Surrogate-model predictions for known or invented materials (not calculations):

tetragonal Al3Au4MgSr2 (P-4m2, No. 115) / ML-r2SCAN meta-GGA / interband ε2 (0.5 eV) 91
H6C5S4N2 (Cc) / ML-r2SCAN+rVV10 / volume 12.7 Å³ per atom
V3MoO8 (Cm) / ML-r2SCAN+U+rVV10 and PBEsol+U / refractive index 3.03
film of Pd(001) on YTaO4(−111) / ML-r2SCAN+rVV10 (remark: this method failed a lab check) / contact angle 118 degrees
tetragonal GaCd2CuS4 (I-42m, No. 121), at 300 K / ML-r2SCAN+rVV10 / lattice thermal conductivity (c) 5.5 W/(m K)
monoclinic CuNiZnTe3 (P21/m, No. 11) / ML-r2SCAN+rVV10 / rms Fermi velocity 4.35 ×10⁵ m/s
monoclinic Ga3Pt7 (C2/m, No. 12) / ML-r2SCAN meta-GGA / Debye temperature 258 K
tetragonal Al2In (P4/n, No. 85) / ML-r2SCAN meta-GGA / plasmonic quality −ε1/ε2 at 633 nm 2.74